Estimated by a model fitted to DFT

Calculations on P6222 NbSi2(10-10) on Pm-3m MgAu(100) with surrogate r2SCAN+rVV10 yield a W_sep of 2.49 J/m2. Calculations on a Te2SO7(010) (Pmn2_1)/Li3Sb(100) (Fm-3m) junction with surrogate r2SCAN+rVV10 yield a W_sep of 0.99 J/m2. With surrogate r2SCAN+rVV10, we obtain for a Ti5Si3(10-10) (P6_3/mcm)/CaCl2(010) (Pnnm) junction (remark: this method failed a lab check: work of separation) a W_sep of 1.06 J/m2. With surrogate r2SCAN+rVV10, we obtain for a BaCu2O2(100) (I4_1/amd)/CaNb2O4(010) (Pbcm) junction a W_sep of 1.22 J/m2. Calculations on a MoP(10-11) (P-6m2)/HgPo(100) (Fm-3m) junction with surrogate r2SCAN+rVV10 yield a W_sep of 2 J/m2. Calculations on a SmRh(100) (Pm-3m)/SnO2(101) (P4_2/mnm) junction with surrogate r2SCAN+rVV10 (remark: this method failed a lab check: work of separation) yield a W_sep of 3.93 J/m2. Calculations on a CdS(10-10) (P6_3mc)/SrO(100) (Fm-3m) junction with surrogate r2SCAN+rVV10 yield a W_sep of 0.73 J/m2. Calculations on Fd-3m LaRu2(111) on Pnma LaRhO3(110) with surrogate r2SCAN+rVV10 (remark: this method failed a lab check: work of separation) yield a W_sep of 3.6 J/m2.